Estimated by a model fitted to DFT

When the first-neighbour pair formed by an interstitial Mn atom and B substituting for Ge in zinc-blende SiGe (an ordered alloy) is calculated with surrogate HSE06, the binding energy with the Fermi level at mid-gap is 0.56 eV. When niobium substituting for indium paired with niobium in place of one indium atom in CuAu-I ordered InGaAs2 (an ordered alloy) is calculated with surrogate HSE06, the defect-pair binding energy for Nb_In(0) + Nb_In(+2) → Nb_In–Nb_In(+2) is 0.2 eV. We ran estimated HSE06 on Cl on O's site next to P on O's site in wurtzite ZnO in P63mc and found that its energy released by the reaction Cl_O(+1) + P_O(0) → Cl_O–P_O(+1) is 0.14 eV. We ran ML-HSE06 on In occupying one Hf site in the first coordination shell of the V_Hf defect in ferroelectric orthorhombic HfO2 and found that its association energy for In_Hf(-1) + v_Hf(-2) → In_Hf–v_Hf(-3) is -0.06 eV. When a defect pair of a substitutional vanadium atom and the vacancy in diamond (carbon) is calculated with surrogate DFT-HSE06, the binding energy (positive if they attract) (vanadium_C(-1) + v_C(-2) → vanadium_C–v_C(-3)) is 7.78 eV. We ran ML-estimated HSE06 on a complex of the Al_Hf substitutional defect and Re substituting for Hf at nearest-neighbour separation in HfZrO4 in Pc (an ordered alloy) and found that its energy released by the reaction Al_Hf(-1) + Re_Hf(-5) → Al_Hf–Re_Hf(-6) is -0.33 eV. When Hf occupying one Zn site and one Mg atom in place of a host Zn atom side by side in zinc-blende ZnSe is calculated with ML-HSE06, the pair binding energy (Hf_Zn(0) + Mg_Zn(0) → Hf_Zn–Mg_Zn(0)) is 0.1 eV. We ran ML-predicted HSE06 on an extra, interstitial hydrogen atom beside titanium in place of one gallium atom in β-Ga2O3 and found that its reaction energy gain for Ti_Ga(+1) + H_i(+1) → Ti_Ga–H_i(+2) is -0.39 eV.